Predictions of a model fitted to DFT for known or invented materials.

As impurity in Al at T = 550 K by ML-r²SCAN → grain-boundary segregation free energy ΔG_seg -0.49 eV
Nb impurity in Au at T = 600 K by ML-r²SCAN → grain-boundary segregation free energy ΔG_seg -0.20 eV
Bi in W at 400 K by ML-r²SCAN → grain-boundary segregation free energy ΔG_seg -2.30 eV
Br impurity in Ir at T = 600 K by ML-r²SCAN → grain-boundary segregation free energy ΔG_seg -1.80 eV
Te impurity in Ti at T = 750 K by ML-r²SCAN → grain-boundary segregation free energy ΔG_seg -0.44 eV
Ti in Ni at 450 K by ML-r²SCAN → grain-boundary segregation free energy ΔG_seg -0.42 eV
Nb impurity in Ti at T = 500 K by ML-r²SCAN → grain-boundary segregation free energy ΔG_seg -0.25 eV
Sn impurity in Ti at T = 550 K by ML-r²SCAN → grain-boundary segregation free energy ΔG_seg -0.23 eV